Crystal; Symmetry; Functional; ε(0)
FMg2O3; Cmcm; ML-r²SCAN+U and HSE06; 6.01
PdRb2Rh2S4; Fmmm; ML-r2SCAN; 10.8
MgB12H12; Pm; ML-r²SCAN+U and HSE06; 4.43
Ge11O24Pt; R3; ML-r2SCAN; 12.4
Sr3Ti4Ge2O15; P1; ML-r2SCAN; 33.7
BaFe2GeSe6; P42_12; ML-r2SCAN; 12.8
SnAs8Pt3O25; Cc; ML-r²SCANh; 7.1
Be2GeN2O; P6_3mc; ML-r2SCAN; 8.8
CaNi(SeO4)2; R-3; ML-r²SCAN+U and HSE06; 11.6
CdCsRbSnTe4; I222; ML-r2SCAN; 9.4
Ca2Te7V2; C2/c; ML-HSE06; 15.4
CaHf2O13Sr2Y4; Pc; ML-r2SCAN; 23.3
Dy3Hf2AlCo2Sb5Au3; I-42d; ML-r2SCAN; 25.2
BaO7Ti3; Pnma; ML-r2SCAN; 18.0
CaF6Fe; P-1; ML-r²SCAN+U and HSE06; 6.9
GaLaN4SiZn; P2/c; ML-r2SCAN; 19.6